Estimates, from a fitted model

# ML-estimated energy of formation [eV/atom]; ML-estimated coefficient of linear thermal expansion [ppm/°C]
terbium bromide (TbBr) | -1.6 20.4
Bi4O5Cl2 | -1.3 17.4
beryllium arsenide (Be3As2) | -0.28 11.1
silver neodymium oxide (AgNdO2) | -2.4 4.6
La5Co3 | -0.10 12.3
Ti2FeGe | -0.53 11.4
potassium cadmium chloride (K2CdCl4) | -1.9 29.4
VAl13 intermetallic | -0.11 17.1